Machine-learning estimates, not calculations

Rh(001) on Pd2Si(10−11) (Fe2P structure) | estimated r2SCAN+rVV10 (remark: this method has passed no lab check, and failed one on pairs that react) | work of separation W_sep 3.8 J m⁻²